Estimated by a model fitted to DFT

Calculations on tetragonal Zr3Te(110) deposited on perovskite LaLuO3(100) with ML-r2SCAN+rVV10 (remark: this method failed a lab check: work of separation) yield a work of separation of 2.1 J/m².